Formula & Functional & Remark & Young's modulus of elasticity [GPa] \\
\hline
glassy Sn₀.₆₃Ga₀.₂₆Zn₀.₁₁Ox & ML-r2SCAN+rVV10 & a learned potential made the glass & 127 \\
glassy Ge–As–S (22 at.% Ge, 66 at.% As and 12 at.% S) & ML-r2SCAN+rVV10 & a learned potential made the glass & 36.2 \\
glassy Ba–B–N (27 at.% Ba, 18 at.% B and 55 at.% N) & ML-r2SCAN & a learned potential made the glass; the modulus is about 15% above a fully relaxed glass's & 38.2 \\
glassy TaHfOx (Ta:Hf = 76:24) & ML-r2SCAN+rVV10 & a learned potential made the glass & 101 \\
glassy Hf₀.₆₉Ga₀.₁₆Zn₀.₁₅Ox & ML-r2SCAN+rVV10 & a learned potential made the glass & 137 \\
amorphous P71Zr17H12 at 2.484 g/cm³ & ML-r2SCAN+rVV10 & a learned potential made the glass & 93 \\
amorphous Al66As34 oxynitride with 14% N & ML-r2SCAN+rVV10 & a learned potential made the glass & 127 \\
glassy AlNaOx (Al:Na = 76:24) & ML-r2SCAN+rVV10 & a learned potential made the glass & 108 \\